Task: estimate the ML-r2SCAN+rVV10 with HSE06 band edges result for the ZrSe3 (001)/hexagonal ZnTe (11-20) heterojunction.
Answer: barrier height for holes going from ZrSe3 to ZnTe -0.5 eV

Task: estimate the ML-r2SCAN+rVV10 with HSE06 band edges result for the NaBr (100)/triclinic HfZrO4 (001) [baddeleyite (001)] heterojunction.
Answer: barrier height for holes going from NaBr to HfZrO4 0.4 eV

Q: What does ML-r2SCAN+rVV10 with HSE06 band edges give for Fmmm Rb2P3(111) on F-43m CdS(110)?
A: The barrier height for holes going from Rb2P3 to CdS is 1.8 eV.

Task: estimate the ML-r2SCAN+rVV10 with HSE06 band edges result for the NaCl (100)/BeO2H2 (001) heterojunction.
Answer: barrier height for holes going from NaCl to BeO2H2 0.7 eV